# Estimates from a network trained on simulations for real and hypothetical materials (not simulated directly)

PdIn3 (Cmcm)
functional: ML-r2SCAN
incompressibility: 73 GPa

ScHfZn$_2$Ir$_2$ intermetallic (Cmmm)
functional: ML-r2SCAN
incompressibility: 161 GPa

Ba$_3$B (barium boride) (P$\bar{3}$m1)
functional: ML-r2SCAN
incompressibility: 10.3 GPa

Gd$_4$Ho$_2$Fe$_3$Si$_9$ (gadolinium holmium iron silicide) (Pmma)
functional: ML-r2SCAN
incompressibility: 101 GPa